At the ML-r2SCAN level, NbN (space group Cmcm) shows an average linear thermal expansion coefficient at 300 K of 5 ×10⁻⁶ K⁻¹.
According to ML-r2SCAN, quasi-harmonic to first order, cubic PtNi5 intermetallic (space group F-43m) has an average linear CTE at 300 K (r2SCAN) of 11 ×10⁻⁶ K⁻¹.
At the ML-r2SCAN, quasi-harmonic to first order level, cubic FeCo4Ga3 intermetallic (space group Im-3m) shows an average linear CTE at 300 K (r2SCAN) of 12 ×10⁻⁶ K⁻¹.
At the ML-r2SCAN level, cubic ScPd intermetallic (space group Fm-3m) shows an average linear thermal expansion coefficient at 300 K of 12 ×10⁻⁶ K⁻¹.
At the ML-r2SCAN level, Ag2PoS3 (space group Cc) shows an average linear thermal expansion coefficient at 300 K of 14 ×10⁻⁶ K⁻¹.
At the ML-r2SCAN, quasi-harmonic to first order level, Ca24Zr3RuO31S (space group P4mm) shows an average linear CTE at 300 K (r2SCAN) of 11 ×10⁻⁶ K⁻¹.
According to ML-r2SCAN, quasi-harmonic to first order, Nb2N (space group P-31m) has an average linear CTE at 300 K (r2SCAN) of 5 ×10⁻⁶ K⁻¹.
At the ML-r2SCAN level, tetragonal SrZn7O8 (strontium zinc oxide) (space group I-4) shows an average linear thermal expansion coefficient at 300 K of 4 ×10⁻⁶ K⁻¹.
According to ML-r2SCAN, monoclinic SrBi2O4 (strontium bismuth oxide) (space group P21/m) has an average linear thermal expansion coefficient at 300 K of 12 ×10⁻⁶ K⁻¹.
According to ML-r2SCAN+rVV10, quasi-harmonic to first order, orthorhombic N3Ag4Zn2 (space group Cccm) has an average linear CTE at 300 K (r2SCAN) of 14 ×10⁻⁶ K⁻¹.
At the ML-r2SCAN, quasi-harmonic to first order level, CaZr2O5 (space group Cmcm) shows an average linear CTE at 300 K (r2SCAN) of 5 ×10⁻⁶ K⁻¹.
According to ML-r2SCAN, quasi-harmonic to first order, monoclinic Ba2La4Y2IrO13 (space group C2/c) has an average linear CTE at 300 K (r2SCAN) of 10 ×10⁻⁶ K⁻¹.